Crystal, Symmetry, System, Theory, Work function [eV]
RhGe3Zn8, P2/m, (102) surface, ML-r2SCAN+rVV10, 4.43